Formula & Space group & System & Theory & Remark & E(−1/0) - E_VBM [eV] \\
\hline
GaGeO3 & P-31m, trigonal & fluorine incorporated on the oxygen sublattice & ML-HSE & further charges may be stable & 3.35 \\
Li2MgPaS4 & I-4m2, tetragonal & vacancy on the magnesium sublattice & ML-r²SCAN+rVV10 with HSE06 band edges & further charges may be stable & 0.33 \\
Cd2SnSiP4 & I-4, tetragonal & silver incorporated on the cadmium sublattice & ML-DD-RSH-CAM & further charges may be stable & 0.26 \\
YSiBi3BO11 & Pm, monoclinic & vacancy on the silicon sublattice & ML-r²SCAN with HSE06 band edges & further charges may be stable & 0.94 \\
Ba5Sb4 & Cmce, orthorhombic & carbon incorporated on the antimony sublattice & ML-HSE & further charges may be stable & 0.46 \\
Sr2SiS4 & Ama2 & N on S's site & ML-r²SCAN+rVV10 with HSE06 band edges & further charges may be stable & 1.21 \\
Ag2GaInSe4 & I-4, tetragonal & oxygen incorporated on the selenium sublattice & ML-HSE & further charges may be stable & 1.45 \\
C6H18Cl3InO3S3 & P-1, triclinic & aluminum incorporated on the indium sublattice & ML-r²SCAN with HSE06 band edges & further charges may be stable & 5.51 \\
MgZrO3 & R-3, rhombohedral & tantalum incorporated on the zirconium sublattice & ML-r²SCAN with HSE06 band edges & further charges may be stable & 5.47 \\
BaSiO3 & R-3c, rhombohedral & nitrogen incorporated on the oxygen sublattice & ML-HSE & further charges may be stable & 2.25 \\
AlNbO4 & C2/m, monoclinic & carbon incorporated on the oxygen sublattice & ML-r²SCAN with HSE06 band edges & further charges may be stable & 3.18 \\
Ca2MgAs2 & Cmc21, orthorhombic & chromium incorporated on the magnesium sublattice & ML-r²SCAN+rVV10 with HSE06 band edges & further charges may be stable & 0.97 \\